Machine-learning estimates for known or invented materials (not calculations):

Crystal & Symmetry & Case & Functional & Result \\
\hline
Al₅IrY(112) surface & P4/mmm & - & an ML model of the study of adsorption in HSE06 (starting from r²SCAN+rVV10's structures) & adsorption energy of CO by HSE06 -1.6 eV \\
In₆Ag₂Ba(100) surface & P4/mmm & - & ML-RPBE & adsorption energy of OH by RPBE -0.5 eV \\
TiMo₂N₃(001) surface & I4/mmm & - & ML-RPBE & adsorption energy of H by RPBE 0.0 eV \\
ZnCu6Au & C2/m & (11-1) surface & an ML model of the study of adsorption in HSE06+D4 (starting from r²SCAN's structures) & adsorption energy of Cl by HSE06+D4 -1.3 eV \\
CoZr₂B₂(211) surface & Immm & - & ML-RPBE & adsorption energy of H by RPBE -0.9 eV \\
AuPt₆Tc(001) surface & C2/m & - & an ML model of the study of adsorption in HSE06 (starting from r²SCAN+rVV10's structures) & adsorption energy of H by HSE06 -0.4 eV \\
Sn₃GaLaK₆Te₁₁(111) surface & Cmmm & - & an ML model of the study of adsorption in HSE06 (starting from r²SCAN+rVV10's structures) & adsorption energy of CO by HSE06 -0.2 eV \\
LuPt2 & Cmmm & (010) surface & ML-RPBE & adsorption energy of H by RPBE -0.4 eV \\
Ni₉Ta₂B₆(21̄1̄6) surface & R3̄ & - & ML-r2SCAN & adsorption energy of H by r2SCAN -0.9 eV \\
In₄Ni₁₇Se₄(010) surface & Cm & - & ML-r2SCAN & adsorption energy of CO by r2SCAN -1.9 eV \\
Ca4TiO6 & R-3c & (11-20) surface & an ML model of the study of adsorption in HSE06 (starting from r²SCAN's structures) & adsorption energy of OH by HSE06 1.1 eV \\
ordered SrHg₀.₅Zn₁.₅P₂(112̄0) surface & P3̄m1 & - & ML-RPBE & adsorption energy of H by RPBE 0.2 eV \\
VTi₆C₆N₃O₂(010) surface & P2/c & - & an ML model of the study of adsorption in HSE06 (starting from r²SCAN's structures) & adsorption energy of O by HSE06 0.9 eV \\
Mn₁₂SbO₂₆(110) surface & Cmmm & - & an ML model of the study of adsorption in HSE06+D4 (starting from r²SCAN's structures) & adsorption energy of H by HSE06+D4 -2.3 eV \\
ordered CaTe₀.₅S₀.₅(110) surface & I4̄2d & - & an ML model of the study of adsorption in HSE06+D4 (starting from r²SCAN+rVV10's structures) & adsorption energy of S by HSE06+D4 -0.2 eV \\
Ga₃In₃LiSrF₁₂(111) surface & Cmmm & - & an ML model of the study of adsorption in HSE06 (starting from r²SCAN's structures) & adsorption energy of CO by HSE06 -0.3 eV \\
Sc2Zr5MoO8 & I4/mmm & (001) surface & ML-RPBE & adsorption energy of CO by RPBE -1.3 eV \\
Co8Ga7Ge5 & P1 & (11-1) surface & ML-BEEF-vdW, on RPBE's structures & adsorption energy of O by BEEF-vdW 0.0 eV \\
SnCeLi₂O₄(100) surface & I4̄m2 & - & ML-RPBE & adsorption energy of OOH by RPBE 3.4 eV \\
Rh5IrSe8 & P2/m & (100) surface & ML-RPBE & adsorption energy of S by RPBE -0.2 eV \\
Ga₂Zn₂LuDy(0001) surface & P3m1 & - & ML-RPBE & adsorption energy of C by RPBE 2.3 eV \\
RhZrGe(210) surface & Pnma & - & an ML model of the study of adsorption in HSE06 (starting from r²SCAN's structures) & adsorption energy of OH by HSE06 -1.2 eV \\
Fe2Sb & I4/mmm & (101) surface & an ML model of the study of adsorption in HSE06+D4 (starting from r²SCAN's structures) & adsorption energy of H by HSE06+D4 -0.5 eV \\
TaScGe₄(102) surface & Amm2 & - & ML-RPBE & adsorption energy of H by RPBE -0.1 eV \\
EuRh3C & Pm-3m & (210) surface & an ML model of the study of adsorption in HSE06 (starting from r²SCAN's structures) & adsorption energy of CH3 by HSE06 0.2 eV \\
SrMg5P4 & P-3m1 & (01-14) surface & ML-RPBE & adsorption energy of C by RPBE 4.2 eV \\
AgZr₃(110) surface & Pm3̄n & - & ML-RPBE & adsorption energy of CO by RPBE -2.8 eV \\
LiTa₄Se₆Bi₂(001) surface & Cm & - & ML-RPBE & adsorption energy of CO by RPBE -0.5 eV \\
TiGeO4 & I41/a & (001) surface & ML-r2SCAN & adsorption energy of O by r2SCAN 3.3 eV \\
Mg₄Sc₂C(0001) surface & R3̄m & - & ML-RPBE & adsorption energy of OH by RPBE -1.5 eV \\
SnPb₃Se₄(110) surface & P4/mmm & - & ML-RPBE & adsorption energy of S by RPBE 0.8 eV \\
Mn6ZnB6 & Cmmm & (130) surface & ML-r2SCAN & adsorption energy of O by r2SCAN -1.2 eV \\